Formula; Space group; Case; Theory; Remark; Result
Sn; #227; isolated As impurity; ML-DFT-r2SCAN; -; enthalpy of solution from the pure element 0.2 eV
Pt; #225; isolated Te impurity; ML-DFT-r2SCAN; -; enthalpy of solution from the pure element 0.6 eV
lanthanum aluminate (10−10) covered by tantalum (110); -; -; ML-r2SCAN+rVV10 with HSE06 band edges; -; Schottky barrier to the conduction band 1.4 eV
amorphous ZrLaOxNy (Zr:La = 91:9, O:N = 50:50); -; -; ML-r2SCAN with HSE06's shift; "a learned potential made the glass; this method failed a lab check"; predicted Tauc optical gap 3.0 eV
BaO16Sr15; #229; (211) surface, from the bulk band edges; ML-DFT-HSE06; -; ionization energy 4.3 eV
O2Ru2SSe; #4; (111) surface; ML-DFT-r2SCAN; -; surface formation energy 1.2 J/m2
RbNaSiS3; P-1; -; ML-r2SCAN+rVV10; -; formation energy per atom -1.3 eV/atom
Sc5Si3 (10-10) [P63/mcm] contact to barium magnesium fluoride (010) [Cmc21]; -; -; ML-r2SCAN+rVV10 with HSE06 band edges; this method failed a lab check; Schottky barrier to the conduction band 1.4 eV
Ir2Sn2Zn; #116; (112) surface; ML-RPBE; -; oxygen adsorption energy calculated with the RPBE functional 0.7 eV
Rb4Si5O12; P-4; (110) surface, from the bulk band edges; ML-DFT-r2SCAN; -; ionization energy 5.3 eV
Br2Ca2Cl5K3; #139; -; ML-r2SCAN+rVV10; -; mh* 5 m₀
LaZr3Bi2B10; Cccm; -; ML-r2SCAN, quasi-harmonic to first order; -; r2SCAN-calculated average linear thermal expansivity at room temperature 8 ppm/°C
Br6CsU; #9; -; ML-r2SCAN+rVV10; -; electron effective mass 12 m₀
β-(Al0.25Ga0.75)2O3–β-Al0.5In0.5GaO3 heterointerface, coherently strained to (010)-oriented β-Al0.5Ga1.5O3; -; -; an ML model of a dielectric-dependent hybrid+SOC; this method failed a lab check; conduction-band offset (β-Al0.5In0.5GaO3 minus β-Al0.5Ga1.5O3) -0.7 eV
K4O9Tc2; #4; -; ML-r2SCAN0; without LO-TO splitting; top zone-centre optical mode 967 cm-1
AsCrZr; #189; (10-10) surface; ML-DFT-r2SCAN; -; surface formation energy 1.7 J/m2
monolayer ZrS2 on CoSi2(110); -; -; ML-r2SCAN+rVV10 with HSE06 band edges; this method failed a lab check; Schottky barrier to the conduction band 0.4 eV
Ge2Hg3K2S8; #2; -; ML-DFT-HSE06; -; electronic contribution to the dielectric constant 4.9
KTbTe2; #166; substitutional Bi on the Te site, growth conditions giving the lowest defect formation energy; ML-r2SCAN+rVV10 with HSE06 band edges; further charges may be stable; midgap formation energy 0.9 eV
amorphous HfCaOxNy (Hf:Ca = 84:16, O:N = 48:52); -; -; ML-r2SCAN with HSE06's shift; "a learned potential made the glass; this method failed a lab check"; predicted Tauc optical gap 3.2 eV
BaNiPd; #182; -; ML-DFT-r2SCAN; without LO-TO splitting; top zone-centre optical mode 211 cm-1
Sn5Ge4; P-3m1; Ge migration by the vacancy mechanism, path: the easiest; ML-r2SCAN on a learned potential's paths; -; migration energy ΔEm 0.8 eV
Mn4MoW; #216; -; ML-DFT-r2SCAN; -; shear modulus μ 106 GPa
In7Pd2Sc5Zn3; #186; -; ML-DFT-r2SCAN; -; plasma frequency 2.3 eV
PdPtU3; Cmcm; (151) surface; ML-DFT-r2SCAN; -; workfunction 3.3 eV
BiCuO8Ta2; #13; -; ML-DFT-r2SCAN; -; electron effective mass 3 m₀
Br3KMn; #43; -; ML-r2SCAN+rVV10; -; electron effective mass 2.5 m₀
BaYAlS4; P21/m; -; ML-DFT-r2SCAN; -; r2SCAN-calculated ε_inf 5.0
Mg2Ru2Sr; #139; -; ML-DFT-r2SCAN; without LO-TO splitting; top zone-centre optical mode 311 cm-1
Zr21Al3Zn12Sn6S; P21/m; -; ML-DFT-r2SCAN; -; plasma frequency 1.8 eV
SrAgP (10-12) [P63/mmc] covered by silica (100) [P41212]; -; -; ML-r2SCAN+rVV10; this method failed a lab check; work of separation 2.3 J/m2
Sc5Si3 deposited on silicon (001), with S segregated at the interface; -; -; ML-DFT-r2SCAN; -; interfacial energy per unit area (γ_int) 0.3 J/m2